Machine-learning estimates, not calculations

{"compound": "Ga(010) on YTaO4(−111) (M′-fergusonite structure)", "method": "ML-r²SCAN+rVV10", "remark": "this method failed a lab check: a work of adhesion's change between two substrates", "work of separation [J/m²]": 0.62}
{"compound": "YIr2 (100) [Fd-3m] on top of HfB12 (110) [Fm-3m]", "method": "ML-r²SCAN+rVV10", "work of separation [J/m²]": 4.13}
{"compound": "CdZnTe2 (001) [P-4m2] [zincblende (100)] on top of SnS2 (0001) [P-3m1]", "method": "ML-r²SCAN+rVV10", "work of separation [J/m²]": 0.23}
{"compound": "ErMg (110) [Pm-3m] on top of Mo2B (001) [I4/mcm]", "method": "ML-r²SCAN+rVV10", "work of separation [J/m²]": 3.47}
{"compound": "film of Mo (110) on Ta-terminated aluminium diboride-type TaB2 (0001)", "method": "ML-r²SCAN+rVV10", "remark": "this method has passed no lab check, and failed one on pairs that react", "work of separation [J/m²]": 5.61}
{"compound": "Pm-3m SrMg(110) on Imma Zn2SnO4(010) [spinel (110)]", "method": "ML-r²SCAN+rVV10", "remark": "this method failed a lab check: work of separation", "work of separation [J/m²]": 3.7}
{"compound": "P6/mmm ThNi2(0001) on Fm-3m Ag(110)", "method": "ML-r²SCAN+rVV10", "work of separation [J/m²]": 2.57}
{"compound": "LuIr2 (111) [Fd-3m] on top of SrPd5 (11-21) [P6/mmm]", "method": "ML-r²SCAN+rVV10", "work of separation [J/m²]": 3.57}
{"compound": "NbIr3 (110) [Pm-3m] on top of VB2 (10-11) [P6/mmm]", "method": "ML-r²SCAN+rVV10", "work of separation [J/m²]": 4.49}
{"compound": "Pd (100) [Fm-3m] on top of Na2O (111) [Fm-3m]", "method": "ML-r²SCAN+rVV10", "remark": "this method failed a lab check: work of separation", "work of separation [J/m²]": 0.7}
{"compound": "MgO (100) [Fm-3m] on top of AgAlS2 (101) [I-42d]", "method": "ML-r²SCAN+rVV10", "work of separation [J/m²]": 0.9}
{"compound": "Fm-3m LiBr(110) on Immm Sr2PdO3(001)", "method": "ML-r²SCAN+rVV10", "work of separation [J/m²]": 0.6}
{"compound": "RuSb2 (010) [Pnnm] on top of CaGeN2 (110) [I-42d]", "method": "ML-r²SCAN+rVV10", "work of separation [J/m²]": 0.78}
{"compound": "Ti5Si3 (10-10) [P63/mcm] on top of Cr (110) [Im-3m]", "method": "ML-r²SCAN+rVV10", "work of separation [J/m²]": 4.16}
{"compound": "Pm-3m LaMg(110) on P4/nmm PrOI(001)", "method": "ML-r²SCAN+rVV10", "remark": "this method failed a lab check: work of separation", "work of separation [J/m²]": 0.38}
{"compound": "TiSb2 (101) [I4/mcm] on top of BaMg2Bi2 (0001) [P-3m1]", "method": "ML-r²SCAN+rVV10", "remark": "this method failed a lab check: work of separation", "work of separation [J/m²]": 0.89}
{"compound": "W (100) [Im-3m] on top of Ru7B3 (11-20) [P63mc]", "method": "ML-r²SCAN+rVV10", "work of separation [J/m²]": 6.15}
{"compound": "Fm-3m ScSe(100) on P63mc MgTe(10-10)", "method": "ML-r²SCAN+rVV10", "remark": "this method failed a lab check: work of separation", "work of separation [J/m²]": 0.5}
{"compound": "film of CuAu (101) on orthorhombic perovskite-type CaTiO3 (001)", "method": "ML-r²SCAN+rVV10", "remark": "this method failed a lab check: a work of adhesion's change between two substrates", "work of separation [J/m²]": 0.76}
{"compound": "MgPd (100) [Pm-3m] on top of HfN (100) [Fm-3m]", "method": "ML-r²SCAN+rVV10", "work of separation [J/m²]": 3.3}
{"compound": "YPt2 (111) [Fd-3m] on top of Rh (111) [Fm-3m]", "method": "ML-r²SCAN+rVV10", "work of separation [J/m²]": 4.25}
{"compound": "TaNi3 (100) [Pmmn] on top of BN (111)B [F-43m]", "method": "ML-r²SCAN+rVV10", "remark": "this method failed a lab check: work of separation", "work of separation [J/m²]": 3.48}
{"compound": "BiTi8O7 (010) [Cmmm] on top of HoRh (110) [Pm-3m]", "method": "ML-r²SCAN+rVV10", "work of separation [J/m²]": 2.15}
{"compound": "film of Ru (0001) on TiO2 (100) (rutile type)", "method": "ML-r²SCAN+rVV10", "remark": "this method failed a lab check: a work of adhesion's change between two substrates", "work of separation [J/m²]": 1.32}
{"compound": "film of Pd (001) on Si-terminated W5Si3-type Mo5Si3 (110)", "method": "ML-r²SCAN+rVV10", "remark": "this method has passed no lab check, and failed one on pairs that react", "work of separation [J/m²]": 4.12}
{"compound": "LaB6 (111) [Pm-3m] on top of K2Pt (111) [Fm-3m]", "method": "ML-r²SCAN+rVV10", "remark": "this method failed a lab check: work of separation", "work of separation [J/m²]": 0.8}
{"compound": "TiRu (100) [Pm-3m] on top of Hf2Ge (101) [I4/mcm]", "method": "ML-r²SCAN+rVV10", "work of separation [J/m²]": 4.21}
{"compound": "C2/m Ni3Sn4(001) on P-4m2 InGaAs2(001) [zincblende (100)]", "method": "ML-r²SCAN+rVV10", "remark": "this method failed a lab check: work of separation", "work of separation [J/m²]": 1.31}
{"compound": "film of Mo (110) on Al2O3 (11−20) (corundum type)", "method": "ML-r²SCAN+rVV10", "remark": "this method failed a lab check: a work of adhesion's change between two substrates", "work of separation [J/m²]": 2.11}
{"compound": "AlGaAs2 (100) [P-4m2] [zincblende (110)] on top of AgCl (100) [Fm-3m]", "method": "ML-r²SCAN+rVV10", "work of separation [J/m²]": 1.1}
{"compound": "film of Ce (111) on aluminium diboride-type MgB2 (10−11)", "method": "ML-r²SCAN+rVV10", "remark": "this method has passed no lab check, and failed one on pairs that react", "work of separation [J/m²]": 2.86}
{"compound": "NbAu2 (10-11) [P6/mmm] on top of RbSmS2 (0001) [R-3m]", "method": "ML-r²SCAN+rVV10", "remark": "this method failed a lab check: work of separation", "work of separation [J/m²]": 0.45}